Approximate values: calculated results with some random noise added.

Method: approximate r²SCAN; property: energy change on moving the impurity from bulk germanium to the interface; structure: In in place of Ge or Si at the interface of Si0.5Ge0.5 on Ge(001) (1.55×10¹⁴ per cm²) (remark: the alloy is an ordered stand-in); value: -0.14 eV.
Estimated bulk-to-interface segregation energy ΔE_seg (In₀.₅Ga₀.₅As bulk reference) for In₀.₅Al₀.₅As on In₀.₅Ga₀.₅As(001) with Cl incorporated interstitially at the interface (impurity sheet density 1.44×10¹⁴ cm⁻²) (approximate r²SCAN): -0.20 eV.
If approximate HSE is used for the Sb-on-As substitutional defect at the interface of In₀.₂₅Ga₀.₇₅As on (001)-oriented GaAs (impurity sheet density 1.56×10¹⁴ cm⁻²), the resulting bulk-to-interface segregation energy ΔE_seg (GaAs bulk reference) is about 0.0 eV.
For As_Ge or As_Si at the Ge/Si₀.₂₅Ge₀.₇₅(001) heterointerface (impurity sheet density 1.59×10¹⁴ cm⁻²) (remark: the alloy is an ordered stand-in), approximate r²SCAN gives the energy change on moving the impurity from bulk germanium to the interface as -0.07 eV.
Approximate HSE | the Ge/Si(110) heterojunction with Na incorporated interstitially at the interface (impurity sheet density 1.59×10¹⁴ cm⁻²) | energy change on moving the impurity from bulk silicon to the interface | -0.31 eV
What does approximate r²SCAN give for the energy change on moving the impurity from bulk germanium to the interface of As_Ge or As_Si at the Ge/Si₀.₂₅Ge₀.₇₅(001) heterointerface (impurity sheet density 1.59×10¹⁴ cm⁻²) (remark: the alloy is an ordered stand-in)? 0.0 eV.
Applied to the P-on-As substitutional defect at the interface of AlAs on (001)-oriented GaAs (impurity sheet density 1.56×10¹⁴ cm⁻²), approximate HSE gives the bulk-to-interface segregation energy ΔE_seg (GaAs bulk reference) as about -0.13 eV.
Going by approximate r²SCAN, the bulk-to-interface segregation energy ΔE_seg (Si₀.₅Ge₀.₅ bulk reference) for boron replacing germanium or silicon at the interface of Si₀.₅Ge₀.₅ grown on (001)-oriented germanium (impurity sheet density 0.78×10¹⁴ cm⁻²) (remark: the alloy is an ordered stand-in) should be about -0.21 eV.
If approximate r²SCAN is used for the Se-on-N substitutional defect at the interface of In₀.₂₅Ga₀.₇₅N on (0001)-oriented GaN (impurity sheet density 0.95×10¹⁴ cm⁻²), the resulting bulk-to-interface segregation energy ΔE_seg (GaN bulk reference) is -0.9 eV.
For a system consisting of interstitial Br at the Si₀.₇₅Ge₀.₂₅/Si(110) interface (impurity sheet density 1.19×10¹⁴ cm⁻²) (remark: another sort of site lies lower; the alloy is an ordered stand-in), the approximate HSE energy change on moving the impurity from bulk silicon to the interface is about -0.1 eV.
We report the approximate r²SCAN bulk-to-interface segregation energy ΔE_seg (In₀.₅Ga₀.₅P bulk reference) for Mg_Al, Mg_Ga or Mg_In at the In₀.₅Al₀.₅P/In₀.₅Ga₀.₅P(001) interface (impurity sheet density 0.78×10¹⁴ cm⁻²) as about 0.03 eV.
Next is Si₀.₇₅Ge₀.₂₅ on (110) Si with Te substitution for either Ge or Si at the interface (impurity sheet density 1.19×10¹⁴ cm⁻²) (remark: the alloy is an ordered stand-in), where approximate HSE puts the energy change on moving the impurity from bulk silicon to the interface at about -0.01 eV.
If approximate HSE is used for the C-on-As substitutional defect at the interface of In₀.₂₅Ga₀.₇₅As on (001)-oriented GaAs (impurity sheet density 1.56×10¹⁴ cm⁻²), the resulting bulk-to-interface segregation energy ΔE_seg (GaAs bulk reference) is -0.04 eV.
